Estimated by a model fitted to DFT

zinc blende GaP, fluorine-arsenic pair (F(P)–As(Ga)) by ML-DFT-HSE06 → association energy (As(Ga)× + F(P)′′ -> (As(Ga)-F(P))′′, positive means attraction) 1.63 eV
MgO (Fm-3m), interstitial Cl next to interstitial H by ML-predicted DFT-HSE06 → association energy (Fermi energy at the conduction band edge, positive means attraction) 0.05 eV
zinc blende GaAs, chlorine-vacancy pair (Cl(i)–V(Ga)) by ML-DFT-HSE06 → association energy (V(Ga)′′′ + Cl(i)• -> (V(Ga)-Cl(i))′′, positive means attraction) 2.08 eV
monoclinic InGaZnO4 (P2/m), beryllium-aluminum pair (Be(Ga)–Al(Zn)), an ordered alloy by ML-predicted DFT-HSE06 → association energy (Al(Zn)• + Be(Ga)× -> (Al(Zn)-Be(Ga))•, positive means attraction) 0.06 eV
zinc blende ZnSe (F-43m), vacancy-carbon pair (V(Zn)–C(Se)) by estimated DFT-HSE06 → association energy (C(Se)× + V(Zn)× -> (C(Se)-V(Zn))×, positive means attraction) 1.66 eV
monoclinic ZrO2 (P21/c), vacancy of Zr next to interstitial Li by estimated DFT-HSE06 → association energy (V(Zr)′′ + Li(i)• -> (V(Zr)-Li(i))′, positive means attraction) 2.62 eV
α-quartz SiO2 (P3221), Ge on Si's site next to interstitial N by ML-estimated DFT-HSE06 → association energy (neutral pair from neutral constituents, positive means attraction) 0.12 eV
Si-I, silver-vacancy complex (V(Si)–Ag(Si)) by surrogate DFT-HSE06 → association energy (Fermi energy at the conduction band edge, positive means attraction) 2.84 eV
w-AlN, manganese-calcium pair (Mn(i)–Ca(Al)) by estimated DFT-HSE06 → association energy (Ca(Al)′ + Mn(i)× -> (Ca(Al)-Mn(i))′, positive means attraction) 0.37 eV
β-Si3N4, carbon-carbon pair (C(Si)–C(N)) by estimated DFT-HSE06 → association energy (C(N)• + C(Si)• -> (C(N)-C(Si))••, positive means attraction) 2.22 eV
rutile (TiO2), vacancy-lithium pair (V(Ti)–Li(Ti)) by ML-estimated DFT-HSE06 → association energy (neutral pair from neutral constituents, positive means attraction) 0.7 eV
h-BN (P63/mmc), chlorine-gallium pair (Cl(i)–Ga(B)) by ML-predicted DFT-HSE06 → association energy (Fermi energy at mid-gap, positive means attraction) 0.63 eV
monoclinic HfO2, oxygen-copper pair (O(i)–Cu(i)) by ML-predicted DFT-HSE06 → association energy (neutral pair from neutral constituents, positive means attraction) 3.91 eV
cubic In2O3, vacancy-beryllium pair (V(In)–Be(In)) by surrogate DFT-HSE06 → association energy (Be(In)• + V(In)× -> (Be(In)-V(In))•, positive means attraction) 1.45 eV
zinc blende SiGe, strontium-phosphorus pair (Sr(Ge)–P(Si)), an ordered alloy by ML-DFT-HSE06 → association energy (P(Si)• + Sr(Ge)′ -> (P(Si)-Sr(Ge))×, positive means attraction) 1.09 eV
3C-SiC, platinum-arsenic pair (Pt(Si)–As(C)) by estimated DFT-HSE06 → association energy (As(C)• + Pt(Si)′′ -> (As(C)-Pt(Si))′, positive means attraction) 1.43 eV
sapphire (Al2O3), interstitial vanadium neighboring aluminum-site gallium by ML-DFT-HSE06 → association energy (Fermi energy at the valence band edge, positive means attraction) 0 eV
cubic Sc2O3, boron-arsenic pair (B(Sc)–As(Sc)) by ML-DFT-HSE06 → association energy (As(Sc)•• + B(Sc)• -> (As(Sc)-B(Sc))•••, positive means attraction) 0.45 eV
hexagonal GaN, lanthanum-copper pair (La(Ga)–Cu(Ga)) by surrogate DFT-HSE06 → association energy (Cu(Ga)× + La(Ga)× -> (Cu(Ga)-La(Ga))×, positive means attraction) 0.52 eV
beta-Ga2O3 (C2/m), Mn on Ga's site next to interstitial O by estimated DFT-HSE06 → association energy (Mn(Ga)′ + O(i)′′ -> (Mn(Ga)-O(i))′′′, positive means attraction) -0.49 eV
sinoite (Si2N2O), chlorine-nitrogen pair (Cl(i)–N(O)) by ML-DFT-HSE06 → association energy (N(O)× + Cl(i)• -> (N(O)-Cl(i))•, positive means attraction) 1.27 eV
cubic InP (F-43m), rhenium-arsenic pair (Re(In)–As(In)) by ML-estimated DFT-HSE06 → association energy (As(In)× + Re(In)× -> (As(In)-Re(In))×, positive means attraction) 0.29 eV
α-quartz GeO2 (P3121), Br on O's site next to La on Ge's site by surrogate DFT-HSE06 → association energy (Fermi energy at the conduction band edge, positive means attraction) 0.93 eV
α-CaF2, zirconium-oxygen pair (Zr(Ca)–O(F)) by ML-DFT-HSE06 → association energy (neutral pair from neutral constituents, positive means attraction) 4.67 eV